Estimated by a model fitted to DFT

## ruthenium dioxide (101)/magnesium tetraboride (001) stack
ML-predicted r2SCAN+rVV10 results
remark: this method failed a lab check: work of separation
ideal work of separation: 3.8 J/m²

## Hf2Te(100)/iron(110) stack
ML-predicted r2SCAN+rVV10 results
ideal work of separation: 2.76 J/m²

## film of rhenium(0001) on Si-ended A15-structured trivanadium silicide (111)
ML-predicted r2SCAN+rVV10 results
remark: this method has passed no lab check, and failed one on pairs that react
ideal work of separation: 4.91 J/m²

## iron(II,III) oxide (110)/InGaP2(112) [zincblende (110)] stack
ML-predicted r2SCAN+rVV10 results
remark: this method failed a lab check: work of separation
ideal work of separation: 1.12 J/m²

## Pmmn TaNi3(010) on Fm-3m InTe(100)
ML-predicted r2SCAN+rVV10 results
ideal work of separation: 2.81 J/m²

## film of CuPd(110) on pseudobrookite-structured tantalum(V) nitride (011)
ML-predicted r2SCAN+rVV10 results
remark: this method failed its lab check
ideal work of separation: 1.76 J/m²

## scandium digermanide (001)/strontium sulfide (100) stack
ML-predicted r2SCAN+rVV10 results
remark: this method failed a lab check: work of separation
ideal work of separation: 0.62 J/m²

## film of lithium(110) on andalusite-structured Al2SiO5(001)
ML-predicted r2SCAN+rVV10 results
remark: this method failed a lab check: a work of adhesion's change between two substrates
ideal work of separation: 1.58 J/m²

## cubic niobium nitride (100)/LaMg2(100) stack
ML-predicted r2SCAN+rVV10 results
ideal work of separation: 2.04 J/m²

## gold(111)/TbHg(111) stack
ML-predicted r2SCAN+rVV10 results
ideal work of separation: 2.74 J/m²

## Cmcm YGe3(010) on Fm-3m TiC(100)
ML-predicted r2SCAN+rVV10 results
ideal work of separation: 2.21 J/m²

## zinc gallate (111)/cuprous oxide (111) stack
ML-predicted r2SCAN+rVV10 results
ideal work of separation: 1.89 J/m²

## LiTl(110)/zirconium trialuminide (001) stack
ML-predicted r2SCAN+rVV10 results
ideal work of separation: 1.49 J/m²

## SmRh(111)/lithium niobite (0001) stack
ML-predicted r2SCAN+rVV10 results
remark: this method failed a lab check: work of separation
ideal work of separation: 1.94 J/m²

## SrSn(001)/iridium triarsenide (110) stack
ML-predicted r2SCAN+rVV10 results
remark: this method failed a lab check: work of separation
ideal work of separation: 1.47 J/m²

## Pm-3m VTc(111) on Pm-3m TaIr3(111)
ML-predicted r2SCAN+rVV10 results
ideal work of separation: 4.77 J/m²